Estimated by a model fitted to DFT

Q: What does surrogate r2SCAN+rVV10 give for Ti(0001) deposited on Mg2GeO4(111) (remark: this method failed a lab check: work of separation)?
A: The separation work is 4.8 J/m².

Task: estimate the surrogate r2SCAN+rVV10 result for the rhombohedral MoB2-type MoB2(01−12)/Nb(110) interface (remark: this method has passed no lab check, and failed one on pairs that react).
Answer: ideal work of separation (W_sep) 5 J/m²

Q: What does surrogate r2SCAN+rVV10 give for HfRu(111) deposited on K(100)?
A: The separation work is 1.2 J/m².

Task: estimate the surrogate r2SCAN+rVV10 result for RbCaF3(100) deposited on Ga3PO7(11-20).
Answer: separation work 1.5 J/m²

Q: What does surrogate r2SCAN+rVV10 give for Pm-3m TbHg(100) on Pm-3m YbIn(100)?
A: The separation work is 2.8 J/m².

Q: What does surrogate r2SCAN+rVV10 give for MnPt(101) deposited on SrAgP(10-10) (remark: this method failed a lab check: work of separation)?
A: The separation work is 1.6 J/m².

Task: estimate the surrogate r2SCAN+rVV10 result for I41/a CaMoO4(101) on P3121 Se(10-10).
Answer: separation work 0.4 J/m²

Q: What does surrogate r2SCAN+rVV10 give for Fm-3m TiC(100) on F-43m CuI(100) (remark: this method failed a lab check: work of separation)?
A: The separation work is 0.8 J/m².

Q: What does surrogate r2SCAN+rVV10 give for K3As(0001) deposited on MgTe2(100)?
A: The separation work is 0.7 J/m².

Task: estimate the surrogate r2SCAN+rVV10 result for Pm-3m ZrRu(110) on P63mc CdSe(10-10) (remark: this method failed a lab check: work of separation).
Answer: separation work 1.8 J/m²

Q: What does surrogate r2SCAN+rVV10 give for VRh3(111) deposited on AgI(111)A (remark: this method failed a lab check: work of separation)?
A: The separation work is 1.2 J/m².

Q: What does surrogate r2SCAN+rVV10 give for Pm-3m FeCo(110) on Pnma Pt3Ge2(100)?
A: The separation work is 3.6 J/m².

Task: estimate the surrogate r2SCAN+rVV10 result for P6/mmm YCu5(10-10) on I4/mcm TiSb2(110).
Answer: separation work 2.2 J/m²

Task: estimate the surrogate r2SCAN+rVV10 result for SrPd2(100) deposited on KMgF3(100) (remark: this method failed a lab check: work of separation).
Answer: separation work 0.9 J/m²

Q: What does surrogate r2SCAN+rVV10 give for AlB2(0001) deposited on Co2B(101)?
A: The separation work is 4.4 J/m².

Task: estimate the surrogate r2SCAN+rVV10 result for PdHg(101) deposited on BaAg2(112).
Answer: separation work 1.7 J/m²